Learned estimates of DFT results:

- Sc₇AsS₅ [#63]: ML-DFT-r2SCAN predicted band gap 0.00 eV
- Si₂Se₃S [#8], phosphorus dopant on a silicon site (PSi), in the growth environment that most promotes this defect: ML-r2SCAN+rVV10 with HSE06 band edges (remark: further charges may be stable) formation energy with Fermi level in mid gap 1.02 eV